Learned estimates of DFT results for known or invented materials

ML-DFT-r2SCAN predicts that a-Ge0.64Y0.21Mg0.15O1.042N0.468 (remark: a learned potential made the glass) has a formation energy of -2.02 eV per atom.

ML-DFT-r2SCAN gives a-(SiO2)0.718(Al2O3)0.154(Y2O3)0.128 (remark: a learned potential made the glass) a formation energy of -3.14 eV per atom.

ML-DFT-r2SCAN gives a-(SiO2)0.561(La2O3)0.223(Al2O3)0.216 (remark: a learned potential made the glass) a formation energy of -3.27 eV per atom.

ML-r2SCAN+D3 predicts that a-Ga13As28Se59 (at.%) (remark: a learned potential made the glass) has a formation energy of -0.20 eV per atom.

ML-DFT-r2SCAN gives a-Si0.51Al0.29Ta0.2O1.398N0.372 (remark: a learned potential made the glass) a formation energy of -2.50 eV per atom.

ML-DFT-r2SCAN gives a-(Y2O3)0.307(SiO2)0.614(MgO)0.078 (remark: a learned potential made the glass) a formation energy of -3.36 eV per atom.

ML-r2SCAN+D3 predicts that a-Ge16Se16S68 (at.%) (remark: a learned potential made the glass) has a formation energy of -0.08 eV per atom.

ML-DFT-r2SCAN predicts that amorphous S77Ti23 oxide (remark: a learned potential made the glass) has a formation energy of -2.13 eV per atom.

ML-r2SCAN+D3 predicts that a-Ga43As57 (at.%) (remark: a learned potential made the glass) has a formation energy of -0.40 eV per atom.

ML-r2SCAN+D3 gives a-Ga56Ge7Se37 (at.%) (remark: a learned potential made the glass) a formation energy of -0.44 eV per atom.

ML-DFT-r2SCAN gives amorphous La54As46 oxide (remark: a learned potential made the glass) a formation energy of -2.90 eV per atom.

ML-r2SCAN+D3 gives amorphous Ge16Si7S44Te33 (remark: a learned potential made the glass) a formation energy of -0.20 eV per atom.

ML-r2SCAN+D3 gives a-Si7As15Se78 (at.%) (remark: a learned potential made the glass) a formation energy of -0.05 eV per atom.

ML-DFT-r2SCAN predicts that a-(SiO2)0.667(La2O3)0.193(Ta2O5)0.14 (remark: a learned potential made the glass) has a formation energy of -3.18 eV per atom.

ML-r2SCAN+D3 gives a-Se13S87 (at.%) (remark: a learned potential made the glass) a formation energy of 0.01 eV per atom.

ML-r2SCAN+D3 predicts that a-Ge29Se19S52 (at.%) (remark: a learned potential made the glass) has a formation energy of -0.21 eV per atom.

ML-DFT-r2SCAN gives amorphous Si86Y7Sc7 oxide (remark: a learned potential made the glass) a formation energy of -3.01 eV per atom.

ML-DFT-r2SCAN predicts that amorphous Sb55Y45 oxynitride with 38% N (remark: a learned potential made the glass) has a formation energy of -1.85 eV per atom.

ML-DFT-r2SCAN gives a-La0.52Si0.42Y0.06O1.244N0.311 (remark: a learned potential made the glass) a formation energy of -3.02 eV per atom.

ML-r2SCAN+D3 predicts that a-Ga20Sb11Te69 (at.%) (remark: a learned potential made the glass) has a formation energy of -0.11 eV per atom.

ML-DFT-r2SCAN predicts that a-Sc0.69Si0.31O0.934N0.481 (remark: a learned potential made the glass) has a formation energy of -2.70 eV per atom.

ML-r2SCAN+D3 gives a-Ga34Ge19Se47 (at.%) (remark: a learned potential made the glass) a formation energy of -0.39 eV per atom.

ML-DFT-r2SCAN predicts that a-(SiO2)0.71(La2O3)0.232(Ta2O5)0.058 (remark: a learned potential made the glass) has a formation energy of -3.24 eV per atom.

ML-DFT-r2SCAN gives amorphous Si76Ta24 oxide (remark: a learned potential made the glass) a formation energy of -2.93 eV per atom.

ML-DFT-r2SCAN gives a-(SrO)0.5(Al2O3)0.25(SiO2)0.25 (remark: a learned potential made the glass) a formation energy of -3.18 eV per atom.

ML-DFT-r2SCAN gives a-(Al2O3)0.598(SiO2)0.291(Sc2O3)0.111 (remark: a learned potential made the glass) a formation energy of -3.16 eV per atom.

ML-r2SCAN+D3 predicts that amorphous As18Sb14Ge4Te50Se14 (remark: a learned potential made the glass) has a formation energy of 0.03 eV per atom.

ML-DFT-r2SCAN gives a-(TeO2)0.611(La2O3)0.229(Al2O3)0.16 (remark: a learned potential made the glass) a formation energy of -2.46 eV per atom.

ML-DFT-r2SCAN gives a-(SiO2)0.477(Sc2O3)0.185(Al2O3)0.139(TiO2)0.199 (remark: a learned potential made the glass) a formation energy of -3.19 eV per atom.

ML-DFT-r2SCAN gives a-(SiO2)0.8(TiO2)0.174(Ta2O5)0.026 (remark: a learned potential made the glass) a formation energy of -2.94 eV per atom.

ML-DFT-r2SCAN gives a-(La2O3)0.266(TiO2)0.494(SiO2)0.241 (remark: a learned potential made the glass) a formation energy of -3.32 eV per atom.

ML-DFT-r2SCAN predicts that amorphous Nd61Si32Y7 oxynitride with 38% N (remark: a learned potential made the glass) has a formation energy of -2.58 eV per atom.